Machine-learning estimates, not calculations

When a pair made of Hf-site In and an interstitial Cr atom in baddeleyite-type hafnium oxide is calculated with surrogate DFT-HSE06, the binding energy (positive if they attract) (In_Hf(-1) + Cr_i(+1) → In_Hf–Cr_i(0)) is 0.53 eV.
When Ge on Si's site next to Mg on Si's site in 3C-SiC (space group F-43m) is calculated with ML-predicted DFT-HSE06, the binding energy (positive if they attract) (Ge_Si(0) + Mg_Si(-2) → Ge_Si–Mg_Si(-2)) is -0.13 eV.